The following values are all machine-learning estimates of the named functional's results, rather than calculations or measurements. Some random noise has been added.

If you need the best-site segregation energy for one Zr atom in an interstitial position at the interface of Yb on Ge(110) (remark: an idealized interface), surrogate r2SCAN gives about -2.0 eV.
Applied to vanadium at an interstitial site at the interface of Si(001) with an overlayer of amorphous HfTiO4 (remark: an idealized interface; a learned potential made the glass), surrogate r2SCAN gives the energy of segregation (dopant at the optimal interface site minus dopant in the semiconductor) as about -0.2 eV.
For the interfacial segregation energy (energy at the preferred interface site, taking the semiconductor interior as zero) of one C atom in place of a host Si atom at the interface of Zr5Ge3 on SiGe(110) (remark: an idealized interface), surrogate r2SCAN yields -1.62 eV.
Next is an interface between ScPt3 and Si(001) containing interstitial Pt (remark: an idealized interface), where surrogate r2SCAN puts the interface segregation energy at -1.5 eV.
The predicted segregation energy (negative when the best interface site is more stable than a site inside the semiconductor) for interstitial F at the interface of PtGe2 on Si(001) (remark: an idealized interface), using surrogate r2SCAN, is -1.2 eV.
Result for an interface between Pt3Ga and Si(001) containing Cu at an interstitial site (remark: an idealized interface), surrogate r2SCAN level, interface segregation energy: about -1.6 eV.
Entry for an extra Pd atom between lattice sites at the buried interface of Sn (white tin)-covered Si(001) (remark: an idealized interface): surrogate r2SCAN segregation energy (minimum dopant energy over interface sites minus its energy within the semiconductor) = -1.82 eV.
The short answer is that the surrogate r2SCAN minimum segregation energy (interface minus semiconductor interior, at the most favourable site) for Te on the Si sublattice at the buried interface of ScNiSi (relaxed from COD 1523283)-covered Si(001) (remark: an idealized interface) is about -1.56 eV.
For interstitial Ta at the interface between Hf5Si3 and SiGe(110) (remark: an idealized interface), the minimum segregation energy (interface minus semiconductor interior, at the most favourable site) at the surrogate r2SCAN level of theory is -1.3 eV.
If you need the best-site segregation energy (interface minus semiconductor interior) for a single Se atom replacing Ge at the buried interface of Cr (bcc)-covered Ge(001) (remark: an idealized interface), surrogate r2SCAN gives -2.4 eV.
The surrogate r2SCAN data give the segregation energy (negative when the best interface site is more stable than a site inside the semiconductor) for the Al interstitial at the interface of Si(001) with an overlayer of Cu2As (remark: an idealized interface) as -2.6 eV.
The surrogate r2SCAN prediction for the minimum segregation energy (interface minus semiconductor interior, at the most favourable site) of a single Sb atom replacing Si located at the Si(110)/ZrB12 (relaxed from COD 8100741) boundary (remark: an idealized interface) is about -0.6 eV.
Using surrogate r2SCAN, we find that the segregation energy (final minus initial energy as the dopant leaves the semiconductor interior for the best interface site) for the Al interstitial at the buried interface of YIn3-covered Si(001) (remark: an idealized interface) is -3.23 eV.
Our surrogate r2SCAN estimate of the best-site segregation energy for the Ta interstitial at the boundary between Si(111) and a film of ScSi (remark: an idealized interface) is -1.89 eV.
As for Zn at an interstitial site sitting between the Cu3Se2 film and the Si(001) surface (remark: an idealized interface), the best-site segregation energy (interface minus semiconductor interior) with surrogate r2SCAN comes out at -2.6 eV.
At the surrogate r2SCAN level, the bulk-to-interface transfer energy (dopant energy at the best interface site minus that in the semiconductor) for an extra W atom between lattice sites at the Ge(001) face beneath a layer of Yb3Ge5 (AlB2 type with ordered vacancies) (remark: an idealized interface) is -2.1 eV.
Surrogate r2SCAN puts the minimum segregation energy (interface minus semiconductor interior, at the most favourable site) for substitutional Be where amorphous La0.6Al0.4O1.5 meets Ge(001) (remark: an idealized interface; a learned potential made the glass) at about -1.71 eV.
